Machine-learning estimates for possibly hypothetical materials

With ML-DFT (r2SCAN), we obtain for the (0001) surface of CsMg4P3 (space group R-3m) (from the bulk band edges) an ionization energy of 1.7 eV.
Calculations on the (10-14) facet of GaMn2SbO6 (space group R3) (from the bulk band edges) with ML-r²SCAN+U yield an ionization energy of 6.3 eV.
With ML-r²SCAN+rVV10, we obtain for the (100) facet of Bi4Cd4K4Te7S (space group P-1) (from the bulk band edges) an ionization energy of 4.5 eV.
Calculations on the (001) facet of ordered Ga0.5In0.5P (space group P-4m2) (from the bulk band edges) with ML-DFT (r2SCAN) yield an ionization energy of 5.0 eV.
Calculations on the (110) facet of VNbO4 (space group C2/m) (from the bulk band edges) with ML-r²SCAN+U yield an ionization energy of 5.3 eV.
With ML-DFT (r2SCAN), we obtain for the (0001) facet of AmRb2Te3O12 (space group R-3m) (from the bulk band edges) an ionization energy of 4.6 eV.
Calculations on the (100) facet of nickel orthosilicate olivine (from the bulk band edges) with ML-r²SCAN+U yield an ionization energy of 5.7 eV.
Calculations on the (110) facet of yavapaiite-type BaMoP2O8 (from the bulk band edges) with ML-DFT (r2SCAN) yield an ionization energy of 6.2 eV.
With ML-hybrid DFT (HSE06), we obtain for the (10-13) facet of Al2CdO6 (space group P-31m) (from the bulk band edges) an ionization energy of 8.0 eV.
Calculations on the (110) facet of Pd2BaO3 (space group I41/amd) (from the bulk band edges) with ML-hybrid DFT (HSE06) yield an ionization energy of 5.4 eV.
Calculations on the (110) surface of Sm2NBr3 (space group Pbcn) (from the bulk band edges) with ML-hybrid DFT (HSE06) (remark: 4f levels left out) yield an ionization energy of 6.9 eV.
Calculations on the (11-22) surface of MgAs2O6 (space group P63/mcm) (from the bulk band edges) with ML-hybrid DFT (HSE06) yield an ionization energy of 9.4 eV.
Calculations on the (010) facet of MgCu2GeSeS3 (space group Cm) (from the bulk band edges) with ML-DFT (r2SCAN) yield an ionization energy of 5.7 eV.
Calculations on the (100) surface of Ga2TiO5 (space group Cmcm) (from the bulk band edges) with ML-hybrid DFT (HSE06) yield an ionization energy of 7.6 eV.
Calculations on the (001) facet of NiTe2Se4F2 (space group Cm) (from the bulk band edges) with ML-hybrid DFT (HSE06) yield an ionization energy of 6.1 eV.
Calculations on the (10-1) surface of BaF2 (space group C2/c) (from the bulk band edges) with ML-DFT (r2SCAN) yield an ionization energy of 7.4 eV.
Calculations on the (010) facet of C24H28Co2 (space group P-1) (from the bulk band edges) with ML-hybrid DFT (HSE06) yield an ionization energy of 4.5 eV.
Calculations on the (101) surface of Na3BeHP2O8 (space group P-1) (from the bulk band edges) with ML-hybrid DFT (HSE06) yield an ionization energy of 7.4 eV.
With ML-DFT (r2SCAN), we obtain for the (112) surface of GaVO4 (space group I41/a) (from the bulk band edges) an ionization energy of 8.3 eV.
With ML-hybrid DFT (HSE06), we obtain for the (111) surface of Er2TeW3SO14 (space group Pnma) (from the bulk band edges) (remark: 4f levels left out) an ionization energy of 8.0 eV.
With ML-hybrid DFT (HSE06), we obtain for the (110) facet of In2NiO4 (space group P21/c) (from the bulk band edges) an ionization energy of 6.4 eV.
With ML-r²SCAN+rVV10, we obtain for the (001) surface of KBiSe2 (space group C2/c) (from the bulk band edges) an ionization energy of 4.8 eV.
Calculations on the (001) surface of Sn2H3CPO3Cl2 (space group P-1) (from the bulk band edges) with ML-r²SCAN+rVV10 yield an ionization energy of 6.5 eV.
Calculations on the (130) facet of Sr3Sb2O (space group Pbam) (from the bulk band edges) with ML-r²SCAN+rVV10 yield an ionization energy of 3.4 eV.